Estimates, from a fitted model

For each compound: ML-estimated volume per atom [Å³]; ML-estimated thermal conductivity [W/(m K)]; ML-estimated Debye temperature [kelvin]
Cs$_{2}$Al$_{6}$Ge$_{3}$Te$_{14}$, 34.1, 0.75, 157
Ca$_{2}$ZnSn$_{2}$O$_{7}$, 12.44, 2.58, 438
CSeNOF5, 14.12, 1.06, 186
EuSe$_{4}$N$_{3}$Cl$_{3}$ (P2$_{1}$/c), 24.7, 1.38, 159
HfSn$_{0.9}$Zn$_{0.1}$Co$_{2}$, 14.93, 18.2, 343
BaSeWO5F2, 15.03, 1.14, 242
Cs$_{2}$KTbF$_{6}$, 21.1, 1.06, 229
AlSb$_{3}$N$_{3}$Cl$_{9}$, 27.1, 0.84, 159
BaNb$_{2}$O$_{4}$, 13.84, 6.4, 459
GdAlCu, 19.48, 15.0, 293
CuNiSeF, 13.93, 2.62, 269
TaIF$_{10}$, 15.46, 0.85, 183
Zn$_{2}$Ag$_{2}$P$_{3}$NO$_{9}$, 12.74, 1.17, 351
MnSi$_{0.06}$Ge$_{1.94}$O$_{6}$, 9.97, 8.4, 625
Nb$_{2}$H$_{8}$C$_{6}$O$_{5}$F$_{8}$, 11.42, 1.57, 254
LiK$_{3}$ZrO$_{4}$, 17.17, 1.42, 344
CaAg$_{5}$, 20.1, 107, 228
AlBrCl$_{4}$Eu$_{2}$S$_{2}$ (P-1), 25.8, 1.16, 192
MgP$_{3}$H$_{4}$S$_{6}$N, 17.84, 1.76, 270
CsMgP2S7, 26.2, 1.01, 215
Sr$_{3}$Mn$_{2}$Se$_{4}$O$_{3}$ (P6$_{3}$), 21.3, 1.43, 244
Ba$_{3}$ZnN$_{2}$O, 22.2, 1.22, 235
Rb2SnF6, 16.94, 2.34, 218
NaTa$_{3}$C$_{5}$, 11.88, 21.7, 424